| formula | symmetry | method | remark | result |
|---|---|---|---|---|
| NiAl2O4 | P4122 | ML-r2SCAN+U | without LO-TO splitting | top zone-centre optical mode 790 1/cm |
| amorphous tantalum-arsenic-antimony (8 at.% Ta, 9 at.% As and 83 at.% Sb) | - | ML-r2SCAN with HSE06's shift | a learned potential made the glass; this method failed a lab check | estimated Tauc band gap 0.58 eV |
| a-SiO₂/(Ni,Bi)O_x/a-HfO₂ (Ni:Bi = 50:50 in the interlayer) | - | ML-r2SCAN meta-GGA | a learned potential made the glass; this method failed a lab check; the HfO2 is largely crystalline | ΔV_T -0.617 V |
| ScAlInO₆ | P4₂nm | ML-r2SCAN meta-GGA | - | rigidity modulus 64 GPa |